Estimated by a model fitted to DFT

[ML-HSE06] wurtzite AlN (P63mc), Ca on Al's site next to Sn on Al's site (remark: shallow levels aren't counted): transition level below conduction band (+2/+1) = 5.49 eV